Estimated by a model fitted to DFT

| compound | functional | remark | work of separation [J/m²] |
|---|---|---|---|
| PrCd(111) (Pm-3m)/MgAu(100) (Pm-3m) junction | ML-predicted r2SCAN+rVV10 | - | 2.3 |
| Pm-3m FeCo(110) on I-42d CuInSe2(110) | ML-predicted r2SCAN+rVV10 | this method failed a lab check: work of separation | 1.9 |
| Fm-3m NbC(100) on Fm-3m NaCl(100) | ML-predicted r2SCAN+rVV10 | this method failed a lab check: work of separation | 0.4 |
| Sc5Si3(10-10) (P6_3/mcm)/NbC(100) (Fm-3m) junction | ML-predicted r2SCAN+rVV10 | - | 2.6 |